{"formula": "hexagonal NbN(101̄0) on B1 KF(100)", "xc": "ML-r2SCAN+rVV10 with HSE06 band edges", "remark": "this method failed a lab check", "Schottky barrier to the conduction band [eV]": 5.29}
{"formula": "Sr₃SnSeS₃", "sg": "#31", "xc": "ML-r2SCAN+rVV10", "estimated band gap [eV]": 0.78}
{"formula": "a-Si₀.₉₄Y₀.₀₆OxNy (N/(N+O) = 0.64)", "xc": "ML-r2SCAN+rVV10", "remark": "a learned potential made the glass", "formation energy per atom [eV per atom]": -1.71}
{"formula": "a-Ge₃₆S₁₀Te₅₄", "xc": "ML-r2SCAN+rVV10", "remark": "a learned potential made the glass", "mass per unit volume [g cm⁻³]": 5.12}